Estimates, from a fitted model

# ML-estimated band gap [electron volts]; ML-estimated highest Raman-active frequency [cm⁻¹]; ML-estimated incompressibility [GPa]
Na2O6PSb is 4.56 1100 62
Na1.8Li0.2CdSnS4 is 2.63 390 30.0
SrTa2P2O11 is 4.05 1200 71
Cs6ZnTe3F20 is 5.14 550 18.8
As4Ca3Ga2 is 1.19 280 53
Ge3P4N is 1.31 710 52
Eu2Y5La2F27 is 5.04 560 81
GeOF is 4.60 840 25.8
Cs2Zn(SiS3)2 is 4.01 620 19.2
InP0.37Sb0.63 is 0.37 300 56
NaGaS2 is 3.55 390 36.0
PtOS is 1.20 630 63
strontium orthogermanate is 5.08 790 88
AgNSe2O7 is 3.37 1200 27.1
Cu0.1Hf0.95Ge0.05Se2 is 1.05 240 49.6
monoclinic Na2ZrS3 (C2/m) is 2.83 330 40.8
K0.09Tl2.91SbTe3 is 0.72 160 17.8
NaAgSb2Se4 is 1.19 210 32.4
Tb0.01Gd0.99CrO3 is 3.23 700 200
Si0.99Ge0.01 is 1.11 520 95
Mg2CdP2 is 1.77 320 61
selenium monoxide is 3.07 680 18.6
barium erbium niobate is 3.79 800 149
Cu3Sb6S10Cl is 1.35 350 35.0
InSe0.14Te0.86 is 0.53 150 35.2
La4InYS9 is 2.24 350 69
GaCuTe6P2 is 0.84 410 28.6
BaTe3P is 1.71 400 23.4
orthorhombic La0.4Dy1.6TeO6 (P212121) is 4.20 760 140
LiMnO is 1.42 510 88
CsCdAsO4 is 4.05 880 40.0
orthorhombic ZnErLiSe3 (Cmcm) is 2.43 280 44.2